ZrC (110) (rock salt type) covered by CuAu (101) by ML-r2SCAN+rVV10 (remark: this method failed a lab check) -> work of separation 3.08 J/m²
MgO (110) (rock salt type) covered by Co (0001) by ML-r2SCAN+rVV10 (remark: this method failed a lab check) -> work of separation 2.00 J/m²
CaTiO3 (100) (orthorhombic perovskite type) covered by Rh (001) by ML-r2SCAN+rVV10 (remark: this method failed a lab check) -> work of separation 1.49 J/m²
Mg(0001) on NaTaO3(001) (orthorhombic perovskite structure) by ML-r2SCAN+rVV10 (remark: this method failed a lab check) -> work of separation 0.96 J/m²
MgGa2O4 (001) (spinel type) covered by Au (001) by ML-r2SCAN+rVV10 (remark: this method failed a lab check) -> work of separation 0.78 J/m²
TiAl-terminated Ti3AlC (001) (antiperovskite type) covered by Au (111) by ML-r2SCAN+rVV10 (remark: this method failed a lab check) -> work of separation 3.24 J/m²
Ni(111) on CaTiO3(100) (orthorhombic perovskite structure) by ML-r2SCAN+rVV10 (remark: this method failed a lab check) -> work of separation 1.28 J/m²
Fe(110) on MoC(10−10) (tungsten carbide structure) by ML-r2SCAN+rVV10 (remark: this method failed a lab check) -> work of separation 5.27 J/m²
ZrO2 (110) (polar orthorhombic hafnia structure) covered by Sn (100) by ML-r2SCAN+rVV10 (remark: this method failed a lab check) -> work of separation 0.82 J/m²
Si3N4 (10−10) (β-silicon nitride structure) covered by CuPd (110) by ML-r2SCAN+rVV10 (remark: this method failed a lab check) -> work of separation 2.30 J/m²
Sr(111) on LiYF4(112) (scheelite structure) by ML-r2SCAN+rVV10 (remark: this method failed a lab check) -> work of separation 0.52 J/m²
Ta2Si (112) (CuAl2 type) covered by Cu (111) by ML-r2SCAN+rVV10 (remark: this method failed a lab check) -> work of separation 3.60 J/m²
PtSi (011) (MnP type) covered by Zn (0001) by ML-r2SCAN+rVV10 (remark: this method failed a lab check) -> work of separation 1.61 J/m²
WO2 (100) (tugarinovite type) covered by Zn (0001) by ML-r2SCAN+rVV10 (remark: this method failed a lab check) -> work of separation 0.98 J/m²
TiO2 (100) (rutile structure) covered by Sb (0001) by ML-r2SCAN+rVV10 (remark: this method failed a lab check) -> work of separation 0.25 J/m²
Sc-terminated ScB2 (0001) (aluminium diboride type) covered by Y (0001) by ML-r2SCAN+rVV10 (remark: this method failed a lab check) -> work of separation 2.46 J/m²
Pb(001) on Ta-ended Ta2N(10−11) (ε-Fe2N structure) by ML-r2SCAN+rVV10 (remark: this method failed a lab check) -> work of separation 2.65 J/m²
VC (001) (rock salt type) covered by Au (001) by ML-r2SCAN+rVV10 (remark: this method failed a lab check) -> work of separation 1.83 J/m²
Rh(001) on CoSi(001) (FeSi structure) by ML-r2SCAN+rVV10 (remark: this method failed a lab check) -> work of separation 4.76 J/m²
Ga(010) on Li2O(110) (antifluorite structure) by ML-r2SCAN+rVV10 (remark: this method failed a lab check) -> work of separation 0.95 J/m²
Cu3Au(111) on Sc-ended ScB2(0001) (aluminium diboride structure) by ML-r2SCAN+rVV10 (remark: this method failed a lab check) -> work of separation 3.52 J/m²
YVO4 (100) (zircon type) covered by NiAl (110) by ML-r2SCAN+rVV10 (remark: this method failed a lab check) -> work of separation 0.75 J/m²
BaWO4 (101) (scheelite type) covered by V (110) by ML-r2SCAN+rVV10 (remark: this method failed a lab check) -> work of separation 1.06 J/m²
Ga(010) on Ti2N(101) (anti-rutile structure) by ML-r2SCAN+rVV10 (remark: this method failed a lab check) -> work of separation 2.63 J/m²
ZrO2 (110) (polar orthorhombic hafnia structure) covered by Na (110) by ML-r2SCAN+rVV10 (remark: this method failed a lab check) -> work of separation 0.97 J/m²
LaOCl (001) (matlockite type) covered by Re (0001) by ML-r2SCAN+rVV10 (remark: this method failed a lab check) -> work of separation 0.59 J/m²
O-terminated PtCoO2 (0001) (delafossite type) covered by Sn (100) by ML-r2SCAN+rVV10 (remark: this method failed a lab check) -> work of separation 2.40 J/m²
Ga2O3 (11−20) (corundum structure) covered by La (111) by ML-r2SCAN+rVV10 (remark: this method failed a lab check) -> work of separation 2.84 J/m²
YB-terminated YB2 (11−21) (aluminium diboride type) covered by Mo (110) by ML-r2SCAN+rVV10 (remark: this method failed a lab check) -> work of separation 3.84 J/m²
SiO2 (110) (rutile structure) covered by CuZn (110) by ML-r2SCAN+rVV10 (remark: this method failed a lab check) -> work of separation 0.77 J/m²
In(101) on MoN(0001) (δ-MoN structure) by ML-r2SCAN+rVV10 (remark: this method failed a lab check) -> work of separation 1.78 J/m²
TaN (110) (rock salt structure) covered by CuPd (110) by ML-r2SCAN+rVV10 (remark: this method failed a lab check) -> work of separation 3.79 J/m²